Estimated by a model fitted to DFT

At the ML-predicted HSE level, a carbon atom occupying an oxygen lattice site next to an aluminum monovacancy in sapphire (Al2O3) (remark: shallow levels aren't counted) shows a transition level below conduction band (+1/-1) of 5.02 eV. At the ML-estimated HSE level, a molybdenum atom occupying a hafnium lattice site next to a niobium atom occupying a hafnium lattice site in monoclinic HfO2 (remark: shallow levels aren't counted) shows a transition level below conduction band (+3/+2) of 3.26 eV. According to ML-predicted HSE, a lithium atom occupying a gallium lattice site next to a tellurium atom occupying an arsenic lattice site in GaAs (remark: shallow levels aren't counted) has a transition level below conduction band (0/-1) of 1.28 eV.